Estimated by a model fitted to DFT

Q: What does ML-HSE06 give for As on C's site next to interstitial F in 4H-SiC (remark: shallow levels aren't counted)?
A: The +2/0 level relative to the VBM is 0.44 eV.

Task: estimate the surrogate HSE06 result for fluorine in place of one oxygen atom paired with a nickel atom occupying a tin site in cassiterite (SnO2) (remark: shallow levels aren't counted).
Answer: E(+1/0) − E_VBM 0.72 eV

Q: What does ML-estimated HSE06 give for a nearest-neighbor pair of interstitial K and an Au_Si substitution in c-Si (remark: shallow levels aren't counted)?
A: The location of ε(+1/0) above the valence band edge is 0.27 eV.

Task: estimate the ML-HSE06 result for a vacant Ti site adjacent to an extra Li atom between lattice sites in tetragonal SrTiO3 (remark: shallow levels aren't counted).
Answer: ε(+1/-3) above the valence band maximum 1.17 eV